A fitted model's guesses for real and hypothetical materials (not simulated directly):

## TiCu2Al on O-terminated diamond(001)
ML-r2SCAN meta-GGA results
interfacial energy: -4.33 J/m²

## PdPb2 contact to c-BN (001)
ML-r2SCAN meta-GGA results
interfacial energy: 5.03 J/m²

## ScAs contact to Ge (110)
ML-r2SCAN meta-GGA results
interfacial energy: 0.82 J/m²

## ScIr on AlAs(001)
ML-r2SCAN meta-GGA results
interfacial energy: 0.73 J/m²

## PdTe2 contact to β-Ga2O3 (001)
ML-r2SCAN meta-GGA results
interfacial energy: 1.42 J/m²

## La2Ni3 on Cd2SeTe(110)
ML-r2SCAN meta-GGA results
interfacial energy: -1.68 J/m²

## ErS contact to Ga2AsP (110)
ML-r2SCAN meta-GGA results
interfacial energy: 0.35 J/m²

## ScB2 contact to CdS (10-10)
ML-r2SCAN meta-GGA results
interfacial energy: 0.15 J/m²

## VSb2 on InGaP2(001)
ML-r2SCAN meta-GGA results
interfacial energy: 0.69 J/m²

## NbCr2 on Ga2AsSb(001)
ML-r2SCAN meta-GGA results
interfacial energy: 0.67 J/m²

## LaCu2 contact to 4H-SiC (000-1)
ML-r2SCAN meta-GGA results
interfacial energy: 1.25 J/m²

## IrGa contact to InAs (100)
ML-r2SCAN meta-GGA results
interfacial energy: 0.75 J/m²